However they are worded, all statements below give machine-learned estimates of the named method's results, not calculations or measurements. Some random noise has been added.

The ML-HSE06 result for the total cluster binding energy of a vacant site bordered by three Bi and one Te in substitutional positions in germanium (remark: all defects neutral) is 7.0 eV.
In ML-HSE06, the neutral binding energy (referenced to the two isolated neutral defects, positive if pairing is favoured) associated with an extra Al atom between lattice sites paired with the Zr-on-Si substitution at nearest-neighbour distance in silicon is about 0.9 eV.
The pairing energy (isolated neutral defects minus neutral pair, positive if bound) obtained with ML-HSE06 for the nearest-neighbour pair of the Nb_Si substitutional defect and Nb occupying one Ge site in SiGe, ordered as zinc blende (the real alloy is random) is 1.1 eV.
In ML-HSE06, the binding energy (cost of moving the two defects far apart, all species neutral) associated with the nearest-neighbour pair of substitutional Y on the Ge site and substitutional In on the Si site in SiGe, ordered as zinc blende (the real alloy is random) is 0.6 eV.
For Sc occupying one Ge site adjacent to one Zn atom in place of a host Si atom in SiGe, ordered as zinc blende (the real alloy is random), ML-HSE06 gives the defect-pair binding energy (all species neutral, positive for attraction) as 1.0 eV.
In this work, the interstitial detachment energy (cost of moving the added interstitial far from the cluster, all species neutral) for a dopant-vacancy complex of composition InV in Ge (Fd-3m) with the Zr_i defect attached at the ML-HSE06 level is 2.2 eV.
Within the ML-HSE06 approximation, the pair binding strength (energy by which the neutral pair lies below its separate neutral constituents) for the first-neighbour pair formed by S on the Ge sublattice and Re occupying one Si site in SiGe (F-43m) takes the value 2.26 eV.
This section concerns Re on the Si sublattice and W substituting for Si on neighbouring sites in SiGe (F-43m), whose binding energy (energy released when two neutral defects form a neutral pair) in ML-HSE06 is 0.84 eV.
For the Pd_i defect bound to the vacancy-centred Te3V cluster in silicon, the capture energy (drop in energy on adding one neutral interstitial to the neutral cluster) at the ML-HSE06 level of theory is 1.5 eV.
The ML-HSE06 result for the binding energy (drop in energy from two distant neutral defects to one neutral pair) of an interstitial Pd atom as a nearest neighbour of Cl substituting for Si in Si is about 1.95 eV.
The predicted pair stabilization energy (energy saved by combining two neutral defects into a neutral complex) for interstitial O paired with substitutional Cd on the Ge site at nearest-neighbour distance in SiGe, using ML-HSE06, is 0.7 eV.
